Approximate values: calculated results with some random noise added.

The energy to transfer the dopant from the Al0.25Ga0.75As interior to the interface for tellurium substituted for arsenic at the interface of Al0.25Ga0.75As grown on GaAs(001) (1.56·10¹⁴ at./cm²), according to approximate HSE06 hybrid DFT, is 0.02 eV.
Question: For H as an interstitial at the interface of Si0.75Ge0.25 on Si(110) (1.19×10¹⁴ per cm²) (remark: the alloy is an ordered stand-in), what is the energy to transfer the dopant from the Si0.75Ge0.25 interior to the interface in approximate HSE06 hybrid DFT? Answer: 0.01 eV.
Evaluating the energy to transfer the dopant from the GaAs interior to the interface for Sc substituting for Al or Ga at the Al0.25Ga0.75As/GaAs(001) interface (0.78·10¹⁴ at./cm²) with approximate r2SCAN meta-GGA gives -0.10 eV.
When substitutional Zn on the Al, Ga or In site at the In0.5Al0.5P/In0.5Ga0.5P(001) heterointerface (1.55·10¹⁴ at./cm²) is treated with approximate r2SCAN meta-GGA, the energy to transfer the dopant from the In0.5Al0.5P interior to the interface is -0.2 eV.
Q: What is the approximate HSE06 hybrid DFT energy to transfer the dopant from the Si0.75Ge0.25 interior to the interface for the Si0.75Ge0.25/Si(001) heterostructure with an interfacial Ge or Si atom replaced by C (1.69·10¹⁴ at./cm²) (remark: the alloy is an ordered stand-in)? A: about -0.1 eV.
For reference, the approximate HSE06 hybrid DFT energy to transfer the dopant from the In0.5Al0.5As interior to the interface for Sb substituting for As or P at the In0.5Al0.5As/InP(001) interface (1.43·10¹⁴ at./cm²) is 0.0 eV.
The approximate r2SCAN meta-GGA functional places the impurity energy at the interface relative to the Si interior for C_Ge or C_Si at the Ge/Si(001) interface (1.69·10¹⁴ at./cm²) at -0.1 eV.
In this work, the energy to transfer the dopant from the GaAs interior to the interface for selenium substituted for arsenic at the interface of Al0.25Ga0.75As grown on GaAs(001) (1.56·10¹⁴ at./cm²) at the approximate HSE06 hybrid DFT level is -0.03 eV.
Question: For C substituting for As or P at the In0.5Al0.5As/InP(001) interface (0.72·10¹⁴ at./cm²), what is the energy to transfer the dopant from the InP interior to the interface in approximate r2SCAN meta-GGA? Answer: about -0.3 eV.
With exchange and correlation described by approximate r2SCAN meta-GGA, the energy to transfer the dopant from the Al0.25Ga0.75N interior to the interface for Sc substituting for Al or Ga at the Al0.25Ga0.75N/GaN(0001) interface (2.85·10¹⁴ at./cm²) is 0.0 eV.
Going by approximate HSE06 hybrid DFT, the energy to transfer the dopant from the InP interior to the interface for Zn substituting for Al or In at the In0.5Al0.5As/InP(001) interface (1.43·10¹⁴ at./cm²) should be -0.09 eV.
